Estimates, from a fitted model

# ML-estimated band gap [eV]; ML-estimated Debye temperature [kelvin]; ML-estimated formation enthalpy per atom [eV/atom]; ML-estimated polycrystalline shear modulus [GPa]; ML-estimated melting temperature T_m [K]
tetragonal Cu2FeSnSe3.2O0.8 (I-42m), 1.22 240 -0.48 22 971
Cs1.4Li0.6PdBr6 (cesium lithium palladium bromide), 1.35 120 -1.11 5.5 621
Sr9Co3Se2O10, 1.97 330 -2.54 41 1872
NaTl3Ge3S8, 2.39 180 -0.56 11 824
trigonal RhYSeO6 (P-31c), 2.62 490 -1.82 73 1501
Rb6CsZr3Br19, 3.39 130 -1.92 7.0 992
VCu2BiO6, 1.89 320 -1.51 32 1232
SrHf0.6Pd0.4O3, 2.20 450 -2.90 90 2343
AlP0.09Sb0.91, 1.61 300 -0.29 32 1270
germanium monoxide (GeO), 1.97 380 -1.41 33 1023
CsMnAs0.06P0.94, 1.08 210 -0.61 18 1212
SrKP3O9, 7.60 400 -2.74 25 1222
In4Fe14Cu6O33 (indium iron copper oxide), 1.62 490 -1.55 63 1591
In5IS7, 2.11 210 -0.73 18 1253
Bi2Si0.5Ge0.5O5, 3.52 310 -1.78 41 1310
NaBa2Fe2N2.96O0.04, 0.64 280 -0.61 27 1252